# Neural-network predictions

When tellurium dissolved at low concentration in Nb (niobium) (Im-3m) is calculated with ML-r2SCAN meta-GGA, the impurity solution energy relative to its pure element is -0.65 eV. When cobalt dissolved at low concentration in body-centered cubic molybdenum is calculated with ML-r2SCAN meta-GGA, the impurity solution energy relative to its pure element is 0.89 eV. We ran ML-r2SCAN meta-GGA on silver dissolved at low concentration in Ta (tantalum) (Im-3m) and found that its impurity solution energy relative to its pure element is 1.00 eV. We ran ML-r2SCAN meta-GGA on gallium dissolved at low concentration in fcc silver and found that its impurity solution energy relative to its pure element is -0.03 eV. When tin dissolved at low concentration in Mn (manganese) (P4132) is calculated with ML-r2SCAN meta-GGA, the impurity solution energy relative to its pure element is -0.06 eV. We ran ML-r2SCAN meta-GGA on nickel dissolved at low concentration in fcc platinum and found that its impurity solution energy relative to its pure element is -0.39 eV. When platinum dissolved at low concentration in Hf (hafnium) (P63/mmc) is calculated with ML-r2SCAN meta-GGA, the impurity solution energy relative to its pure element is -0.97 eV. We ran ML-r2SCAN meta-GGA on silicon dissolved at low concentration in face-centered cubic palladium and found that its impurity solution energy relative to its pure element is -1.83 eV.